## interface between Co3Nb and a-Al2O3
ML-DFT (r2SCAN) results
remark: a learned potential made the glass; this method failed a lab check
gate electrode EWF: 4.19 eV

## interface between Mg3Ir and a-HfO2, interfacial oxygen 7 nm⁻²
ML-DFT (r2SCAN) results
remark: a learned potential made the glass; this method failed a lab check
gate electrode EWF: 3.61 eV

## interface between crystalline Au3Ta and a-ZrO2
ML-DFT (r2SCAN) results
remark: a learned potential made the glass; this method failed a lab check
gate electrode EWF: 4.24 eV

## interface between PtSi3 and a-HfO2
ML-DFT (r2SCAN) results
remark: a learned potential made the glass; this method failed a lab check
gate electrode EWF: 3.78 eV

## interface between NbPt and a-HfO2
ML-DFT (r2SCAN) results
remark: a learned potential made the glass; this method failed a lab check
gate electrode EWF: 4.04 eV

## interface between crystalline Ru3Ti and a-ZrO2
ML-DFT (r2SCAN) results
remark: a learned potential made the glass; this method failed a lab check
gate electrode EWF: 4.17 eV

## largely disordered Co3Sc on amorphous Al2O3
ML-DFT (r2SCAN) results
remark: a learned potential made the glass; this method failed a lab check
gate electrode EWF: 3.80 eV

## Y3Cd on amorphous SiO2
ML-DFT (r2SCAN) results
remark: a learned potential made the glass; this method failed a lab check
gate electrode EWF: 3.28 eV

## Al3Cd on amorphous SiO2
ML-DFT (r2SCAN) results
remark: a learned potential made the glass; this method failed a lab check
gate electrode EWF: 3.82 eV

## interface between La3Hf and a-HfO2
ML-DFT (r2SCAN) results
remark: a learned potential made the glass; this method failed a lab check
gate electrode EWF: 3.30 eV

## interface between crystalline AuNb and a-ZrO2, interfacial oxygen 7 nm⁻²
ML-DFT (r2SCAN) results
remark: a learned potential made the glass; this method failed a lab check
gate electrode EWF: 4.30 eV

## interface between Hf3Tl and a-ZrO2
ML-DFT (r2SCAN) results
remark: a learned potential made the glass; this method failed a lab check
gate electrode EWF: 3.71 eV

## crystalline Ta3NbAl4 on amorphous Al2O3
ML-DFT (r2SCAN) results
remark: a learned potential made the glass; this method failed a lab check
gate electrode EWF: 3.91 eV

## interface between crystalline W3MoC4 and a-HfSiO4, interfacial oxygen 4.5 nm⁻²
ML-DFT (r2SCAN) results
remark: a learned potential made the glass; this method failed a lab check
gate electrode EWF: 5.53 eV

## crystalline Ta3TiN4 on amorphous SiO2
ML-DFT (r2SCAN) results
remark: a learned potential made the glass; this method failed a lab check
gate electrode EWF: 4.97 eV

## interface between Ru3Co and a-HfO2
ML-DFT (r2SCAN) results
remark: a learned potential made the glass; this method failed a lab check
gate electrode EWF: 4.40 eV

## interface between Lu3Ga and a-SiO2
ML-DFT (r2SCAN) results
remark: a learned potential made the glass; this method failed a lab check
gate electrode EWF: 3.37 eV

## Pt3Ag on amorphous SiO2
ML-DFT (r2SCAN) results
remark: a learned potential made the glass; this method failed a lab check
gate electrode EWF: 4.41 eV

## interface between crystalline Ba3Ti and a-HfO2
ML-DFT (r2SCAN) results
remark: a learned potential made the glass; this method failed a lab check
gate electrode EWF: 3.28 eV

## interface between largely disordered AuTi and a-ZrO2, interfacial oxygen 7 nm⁻²
ML-DFT (r2SCAN) results
remark: a learned potential made the glass; this method failed a lab check
gate electrode EWF: 4.03 eV

## ZrZn on amorphous ZrO2
ML-DFT (r2SCAN) results
remark: a learned potential made the glass; this method failed a lab check
gate electrode EWF: 3.77 eV

## La3Zr on amorphous HfO2
ML-DFT (r2SCAN) results
remark: a learned potential made the glass; this method failed a lab check
gate electrode EWF: 3.30 eV

## interface between Pt3Ru and a-Al2O3
ML-DFT (r2SCAN) results
remark: a learned potential made the glass; this method failed a lab check
gate electrode EWF: 5.22 eV

## interface between crystalline Ta3W and a-ZrO2, interfacial oxygen 7 nm⁻²
ML-DFT (r2SCAN) results
remark: a learned potential made the glass; this method failed a lab check
gate electrode EWF: 3.88 eV